ML-r2SCAN+rVV10 with HSE06 band edges gives a Pd2B (110)/TbNiSb (110) Schottky contact (remark: this method failed a lab check; 4f levels left out) an electron injection barrier of 0.27 eV.

ML-r2SCAN+rVV10 with HSE06 band edges predicts that a CoGa (110)/BaSb2O6 (11-20) Schottky contact (remark: this method failed a lab check) has an electron injection barrier of 1.19 eV.